Estimated by a model fitted to DFT

ML-HSE06 predicts that Ge on Si's site next to Ni on Si's site in 4H-SiC has a binding energy evaluated at the conduction band's bottom of -0.11 eV.

ML-predicted HSE06 predicts that W migration by the interstitial mechanism in HfO2 in P21/c (monoclinic, charge +1) has a migration enthalpy of 3.06 eV.

ML-HSE06 predicts that N at a site normally held by O directly beside Ag on the Al sublattice in θ-Al2O3 (remark: shallow levels aren't counted) has a -1/-2 level below the conduction band minimum of 3.45 eV.

ML-HSE06 gives Ag on the Si sublattice as a nearest neighbour of an extra Si atom between lattice sites in diamond cubic Si in Fd-3m (remark: shallow levels aren't counted) a transition level above valence band (+1/0) of 0.67 eV.

ML-HSE06 gives the Co_i-O_i pair in monoclinic ZrO2 a binding energy (positive if they attract) (Co_i(0) + O_i(-2) → Co_i–O_i(-2)) of 0.33 eV.

ML-predicted HSE06 gives S on N moving with a neighbouring V_N in the 0 charge state in wurtzite AlN a diffusion barrier of 5.28 eV.

ML-predicted HSE06 predicts that As on the B sublattice directly beside C at an interstitial site in cubic BN (remark: shallow levels aren't counted) has a transition level for 0/-1 relative to the VBM of 4.86 eV.

ML-HSE06 predicts that a nearest-neighbor pair of lutetium on the gallium site and silver at a gallium site in wurtzite GaN in P63mc (remark: shallow levels aren't counted) has an energy of the -1/-2 transition above the valence band top of 1.61 eV.

surrogate HSE06 gives a vacant O site with the P_O substitutional defect as its nearest neighbour in α-quartz SiO2 in P3221 (remark: shallow levels aren't counted) a ε(0/-1) above the valence band maximum of 4.49 eV.